Output of a DFT surrogate for materials that may not exist:

Crystal & Symmetry & System & Theory & Remark & Result \\
\hline
Au(111) on YOF(0001) (rhombohedral oxyfluoride structure) & - & - & ML-r²SCAN+rVV10 with HSE06 band edges & - & electron barrier 4.1 eV \\
a-SiO$_{2}$/a-HfO$_{2}$ (oxide layer: 75% Sc + 25% B) & - & - & ML-r2SCAN meta-GGA & a learned potential made the glass; this method failed a lab check; the HfO2 is largely crystalline & threshold shift -0.13 V \\
InSbO4 & P2/c & - & ML-r²SCAN+U+rVV10 & - & predicted band gap 2.0 eV \\
strontium molybdate(VI) (SrMoO$_{4}$) & I4$_{1}$/a & Sr vacancy hopping, ion charge: 2, path: the easiest & ML-r²SCAN on a learned potential's paths & - & migration barrier 1.9 eV \\
Ag(001) on KTaO3(110) (cubic perovskite structure) & - & - & ML-r²SCAN+rVV10 with HSE06 band edges & - & electron barrier -0.4 eV \\
Ti3AlC2 & P63/mmc & (0001) surface & an ML model of the study of adsorption in HSE06+D4 (starting from r²SCAN's structures) & - & adsorption energy of OH by HSE06+D4 -3.1 eV \\
As1 Ca1 Ga2 Sr1 & R$\bar{3}$m & - & ML-r2SCAN meta-GGA & - & bulk modulus 43 GPa \\
hexagonal PbI$_{2}$(0001) [4H polytype] contacted by orthorhombic ScSi(010) & - & - & ML-r²SCAN+rVV10 with HSE06 band edges & this method failed a lab check & electron barrier -0.6 eV \\
O8 Pb1 V2 Zn2 & I4$_{1}$cd & - & ML-r²SCAN+U & - & formation energy -2.1 eV per atom \\
PtTeO4 & Im-3m & (211) surface & ML-r2SCAN meta-GGA & - & ionization potential 5.6 eV \\
Cr1 Ge6 V2 & P2/c & - & ML-r²SCAN+rVV10 & - & shear modulus 91 GPa \\
Cd12 Pb1 S16 Zn3 & I$\bar{4}$3m & (110) facet & ML-RPBE & - & adsorption energy of H by RPBE 0.7 eV \\
Ta$_{2}$Se/ML GeS & - & - & ML-r²SCAN+rVV10 with HSE06 band edges & this method failed a lab check & electron barrier 0.8 eV \\
Ag1 O8 Tm1 W2 & P2/c & - & ML-r²SCAN+rVV10 & without LO-TO splitting & highest zone-center phonon frequency 919 cm⁻¹ \\
cubic LaPt$_{2}$(111) deposited on cubic NaCl(100) & - & - & ML-r²SCAN+rVV10 & this method failed a lab check & work of separation 0.6 J/m² \\
rhombohedral Cs$_{2}$O(0001) contacted by fcc Au(111) & - & - & ML-r²SCAN+rVV10 with HSE06 band edges & this method failed a lab check & electron barrier 1.7 eV \\
amorphous Hf84Ta8Cu8 oxide & - & - & ML-r²SCAN with HSE06's shift & a learned potential made the glass; this method failed a lab check & predicted Tauc gap 4.7 eV \\
LaCdAgHg2F10 & P21 & - & ML-r2SCAN meta-GGA & - & shear modulus 18 GPa \\
In7RhGeO8 & F-43m & at 300 K & ML-r2SCAN meta-GGA & - & isotopically pure lattice thermal conductivity 6 W/(m K) \\
Ir1 Rh2 V1 & Cmcm & - & ML-r2SCAN meta-GGA & - & bulk modulus 303 GPa \\
Al1 Ga1 S2 Se1 & P3c1 & (0001) facet & ML-r²SCAN+rVV10 & - & surface energy 0.1 J/m² \\
Hf3 Li2 Pd1 & P6$_{3}$/mmc & (10$\bar{1}$2) facet & ML-r2SCAN meta-GGA & - & work function 3.4 eV \\
monolayer BiOCl on Zn(10-10) & - & - & ML-r²SCAN+rVV10 with HSE06 band edges & this method failed a lab check & electron barrier -0.2 eV \\
BaAsSe3 & P21/c & Br on Se's site & ML-r²SCAN+rVV10 with HSE06 band edges & further charges may be stable & transition level above valence band (+1/0) 1.2 eV \\